Surrogate-model predictions for possibly hypothetical materials.

Hg2 N3 Ti1 [I4/mmm] was studied in ML-r2SCAN, where its stiffness coefficient c<sub>11</sub> equals 190 GPa.
Gd(OH)2Cl [P21/m] was studied in ML-r2SCAN, where its polaron binding energy for holes equals 225 meV.